ML estimates for real and hypothetical materials (not first-principles results)

ML-r²SCAN+rVV10 predicts that single-layer SnSe on a HfTe2 electrode has a unrelaxed work of separation of 0.33 J/m².
ML-r²SCAN+rVV10 predicts that single-layer TiS3 on a Cu(111) electrode has a unrelaxed work of separation of 1.35 J/m².
ML-r²SCAN+rVV10 predicts that single-layer Bi2Te3 on an Os(0001) electrode has a unrelaxed work of separation of 1.92 J/m².
ML-r²SCAN+rVV10 predicts that single-layer MoSe2 on a CoSi2(111) electrode has a unrelaxed work of separation of 0.40 J/m².
ML-r²SCAN+rVV10 predicts that monolayer antimonene on Re(10-10) has a unrelaxed work of separation of 3.23 J/m².
ML-r²SCAN+rVV10 predicts that single-layer GaS on an AuIn2(111) electrode has a unrelaxed work of separation of 0.28 J/m².
ML-r²SCAN+rVV10 predicts that single-layer BiOCl on a ZrSiSe electrode has a unrelaxed work of separation of 0.22 J/m².
ML-r²SCAN+rVV10 gives single-layer SnO on a Cu(100) electrode a unrelaxed work of separation of 1.24 J/m².
ML-r²SCAN+rVV10 predicts that single-layer WSi2N4 on a Co(10-10) electrode has a unrelaxed work of separation of 0.54 J/m².
ML-r²SCAN+rVV10 predicts that monolayer GeSe on Zn(10-10) has a unrelaxed work of separation of 0.56 J/m².
ML-r²SCAN+rVV10 gives single-layer Bi2Se3 on an Au(100) electrode a unrelaxed work of separation of 0.76 J/m².
ML-r²SCAN+rVV10 predicts that single-layer BiOBr on a Nb2CS2 electrode has a unrelaxed work of separation of 0.25 J/m².
ML-r²SCAN+rVV10 predicts that single-layer ZrS3 on a Bi(01-12) electrode has a unrelaxed work of separation of 0.33 J/m².
ML-r²SCAN+rVV10 predicts that monolayer WSi2N4 on Au(100) has a unrelaxed work of separation of 0.50 J/m².
ML-r²SCAN+rVV10 gives single-layer GaS on a VTe2 electrode a unrelaxed work of separation of 0.25 J/m².
ML-r²SCAN+rVV10 predicts that single-layer BiOI on a Pd(111) electrode has a unrelaxed work of separation of 0.88 J/m².